Predictions of a model fitted to DFT for real and hypothetical materials:

ML-r2SCAN meta-GGA run on ScPtGe (space group Pnma) finished: quasi-static Q_LSPR (−ε_1/ε_2) at 633 nm = 0.01
ML-r2SCAN meta-GGA run on Ba2Ag3In5 (space group R-3m, #166) finished: quasi-static Q_LSPR (−ε_1/ε_2) at 633 nm = 0.50
ML-r2SCAN meta-GGA run on BaPtZnAl2 (space group P4/nmm) finished: quasi-static Q_LSPR (−ε_1/ε_2) at 633 nm = 0.57
ML-r2SCAN meta-GGA run on Ba2ScTiIn9 (space group P-6m2, #187) finished: quasi-static Q_LSPR (−ε_1/ε_2) at 633 nm = 0.21